Within ML-DFT-r2SCAN, crystalline W3Cr on amorphous Al2O3 (remark: a learned potential made the glass) is found to have a work of separation with slabs frozen at the interface geometry of 2.43 J m⁻².
Within ML-DFT-HSE06, CoLuRbO3 (Cmcm) is found to have an estimated band gap E_g of 3.45 eV.
Within ML-DFT-r2SCAN, CuPt6Ge(111) surface (Fm-3m) is found to have a γ_surf of 1.48 J m⁻².
Within ML-DFT-r2SCAN, Hf7PdAc2 (P-4m2) is found to have a G of 33.5 GPa.
Within ML-DFT-r2SCAN, Mg5Cd5Te2S8 (Pccn) is found to have an average lattice thermal conductivity κ_L at 300 K without isotope scattering (Boltzmann transport equation, r2SCAN) of 3.14 W/m·K.
Within ML-DFT-r2SCAN, Nb3VLi4O12 (R3) (at 300 K) is found to have a lattice thermal conductivity without isotope scattering of 3.3 W/m·K.
Within ML-DFT-r2SCAN, Pa2GaSbPb2O11 (C2/c) is found to have an ion-clamped dielectric constant of 5.05.
a-SiO2/a-HfO2 (oxide layer: 50% Dy + 50% V, 10.9×10¹⁴ cations/cm²) was studied in ML-DFT-r2SCAN (remark: a learned potential made the glass; this method failed a lab check; the HfO2 is largely crystalline), where its ΔV_T equals -0.222 V.